triclinic Ge$_{3}$O$_{24}$Pb$_{2}$Ti$_{5}$Zr$_{3}$ (P-1)
functional: ML-HSE06
estimated band gap: 4.03 eV

film of ThSe$_{2}$ (101) on BaSnO$_{3}$ (100)
functional: ML-r2SCAN+rVV10
remark: this method failed a lab check
work of separation: 1.05 J/m²

monoclinic AlBa$_{2}$EuO$_{5}$ (P2$_{1}$)
functional: ML-r2SCAN+U
estimated band gap: 0.99 eV

tetragonal Cd$_{9}$Co$_{26}$SnTe$_{36}$ (P-4m2), (0 0 1) surface plane
functional: ML-r²SCAN
surface energy: 0.35 J/m²